# Values estimated by a neural network (not calculations)

At the ML model of a dielectric-dependent hybrid with spin–orbit coupling level, the La<sub>0.5</sub>Bi<sub>0.5</sub>InO<sub>3</sub>–BaSn<sub>0.25</sub>Ti<sub>0.75</sub>O<sub>3</sub> heterointerface, (001) orientation, at the in-plane lattice constant of PrScO<sub>3</sub> (remark: this method failed a lab check) shows a valence band discontinuity ΔE<sub>v</sub> (positive if higher in La<sub>0.5</sub>Bi<sub>0.5</sub>InO<sub>3</sub>) of 0.8 eV. According to an ML model of a dielectric-dependent hybrid with spin–orbit coupling, LaScO3/NaSbO3 on SrTiO3(001) (remark: this method failed a lab check) has a valence band discontinuity ΔE<sub>v</sub> (positive if higher in LaScO<sub>3</sub>) of 0.8 eV. According to an ML model of a dielectric-dependent hybrid with spin–orbit coupling, β-AlIn0.25Ga0.75O3/β-Al0.5In0.5GaO3 on β-Al1.25Ga0.75O3(010) (remark: this method failed a lab check) has a valence band discontinuity ΔE<sub>v</sub> (positive if higher in β-AlIn<sub>0.25</sub>Ga<sub>0.75</sub>O<sub>3</sub>) of -0.3 eV. At the ML model of a dielectric-dependent hybrid with spin–orbit coupling level, β-AlIn0.25Ga0.75O3/β-Al0.5In0.5GaO3 on β-Al0.75In0.5Ga0.75O3(001) (remark: this method failed a lab check) shows a valence band discontinuity ΔE<sub>v</sub> (positive if higher in β-AlIn<sub>0.25</sub>Ga<sub>0.75</sub>O<sub>3</sub>) of -0.3 eV. According to an ML model of a dielectric-dependent hybrid with spin–orbit coupling, the BiScO<sub>3</sub>–PbTiO<sub>3</sub> heterointerface, (001) orientation, at the in-plane lattice constant of SrTiO<sub>3</sub> (remark: this method failed a lab check) has a valence band discontinuity ΔE<sub>v</sub> (positive if higher in BiScO<sub>3</sub>) of -0.1 eV. According to an ML model of a dielectric-dependent hybrid with spin–orbit coupling, β-In0.25Ga1.75O3/β-Al1.5Ga0.5O3 on β-Ga2O3(−201) (remark: this method failed a lab check) has a valence band discontinuity ΔE<sub>v</sub> (positive if higher in β-In<sub>0.25</sub>Ga<sub>1.75</sub>O<sub>3</sub>) of 0.5 eV. According to an ML model of a dielectric-dependent hybrid with spin–orbit coupling, the PbZr<sub>0.75</sub>Sn<sub>0.25</sub>O<sub>3</sub>–KTa<sub>0.25</sub>Nb<sub>0.75</sub>O<sub>3</sub> heterointerface, (001) orientation, at the in-plane lattice constant of NdGaO<sub>3</sub> (remark: this method failed a lab check) has a valence band discontinuity ΔE<sub>v</sub> (positive if higher in PbZr<sub>0.75</sub>Sn<sub>0.25</sub>O<sub>3</sub>) of 1.0 eV. At the ML model of a dielectric-dependent hybrid with spin–orbit coupling level, the β-Ga<sub>2</sub>O<sub>3</sub>–β-(Al<sub>0.625</sub>Ga<sub>0.375</sub>)<sub>2</sub>O<sub>3</sub> heterointerface, (001) orientation, at the in-plane lattice constant of β-Al<sub>1.5</sub>Ga<sub>0.5</sub>O<sub>3</sub> (remark: this method failed a lab check) shows a valence band discontinuity ΔE<sub>v</sub> (positive if higher in β-Ga<sub>2</sub>O<sub>3</sub>) of 0.2 eV. At the ML model of a dielectric-dependent hybrid with spin–orbit coupling level, the Sr<sub>0.5</sub>Pb<sub>0.5</sub>TiO<sub>3</sub>–LaScO<sub>3</sub> heterointerface, (001) orientation, at the in-plane lattice constant of SrTiO<sub>3</sub> (remark: this method failed a lab check) shows a valence band discontinuity ΔE<sub>v</sub> (positive if higher in Sr<sub>0.5</sub>Pb<sub>0.5</sub>TiO<sub>3</sub>) of 1.0 eV. According to an ML model of a dielectric-dependent hybrid with spin–orbit coupling, KTaO3/BiGaO3 on BiAl0.75Ga0.25O3(001) (remark: this method failed a lab check) has a valence band discontinuity ΔE<sub>v</sub> (positive if higher in KTaO<sub>3</sub>) of -1.2 eV. According to an ML model of a dielectric-dependent hybrid with spin–orbit coupling, the La<sub>0.5</sub>Bi<sub>0.5</sub>AlO<sub>3</sub>–La<sub>0.5</sub>Y<sub>0.5</sub>ScO<sub>3</sub> heterointerface, (001) orientation, at the in-plane lattice constant of SrTiO<sub>3</sub> (remark: this method failed a lab check) has a valence band discontinuity ΔE<sub>v</sub> (positive if higher in La<sub>0.5</sub>Bi<sub>0.5</sub>AlO<sub>3</sub>) of 0.2 eV. At the ML model of a dielectric-dependent hybrid with spin–orbit coupling level, the KTa<sub>0.5</sub>Sb<sub>0.5</sub>O<sub>3</sub>–K<sub>0.5</sub>Ag<sub>0.5</sub>SbO<sub>3</sub> heterointerface, (001) orientation, at the in-plane lattice constant of AgNbO<sub>3</sub> (remark: this method failed a lab check) shows a valence band discontinuity ΔE<sub>v</sub> (positive if higher in KTa<sub>0.5</sub>Sb<sub>0.5</sub>O<sub>3</sub>) of -1.0 eV. At the ML model of a dielectric-dependent hybrid with spin–orbit coupling level, the SrHf<sub>0.75</sub>Ti<sub>0.25</sub>O<sub>3</sub>–LaScO<sub>3</sub> heterointerface, (001) orientation, at the in-plane lattice constant of Ba<sub>0.5</sub>Pb<sub>0.5</sub>TiO<sub>3</sub> (remark: this method failed a lab check) shows a valence band discontinuity ΔE<sub>v</sub> (positive if higher in SrHf<sub>0.75</sub>Ti<sub>0.25</sub>O<sub>3</sub>) of -0.3 eV. According to an ML model of a dielectric-dependent hybrid with spin–orbit coupling, the HoAlO<sub>3</sub>–La<sub>0.5</sub>Bi<sub>0.5</sub>ScO<sub>3</sub> heterointerface, (001) orientation, at the in-plane lattice constant of LaScO<sub>3</sub> (remark: this method failed a lab check) has a valence band discontinuity ΔE<sub>v</sub> (positive if higher in HoAlO<sub>3</sub>) of -0.7 eV. At the ML model of a dielectric-dependent hybrid with spin–orbit coupling level, the SrSnO<sub>3</sub>–Ba<sub>0.5</sub>Pb<sub>0.5</sub>SnO<sub>3</sub> heterointerface, (001) orientation, at the in-plane lattice constant of KNbO<sub>3</sub> (remark: this method failed a lab check) shows a valence band discontinuity ΔE<sub>v</sub> (positive if higher in SrSnO<sub>3</sub>) of -0.8 eV. At the ML model of a dielectric-dependent hybrid with spin–orbit coupling level, NaTaO3/NaSbO3 on BaSn0.5Ge0.5O3(001) (remark: this method failed a lab check) shows a valence band discontinuity ΔE<sub>v</sub> (positive if higher in NaTaO<sub>3</sub>) of 0.4 eV.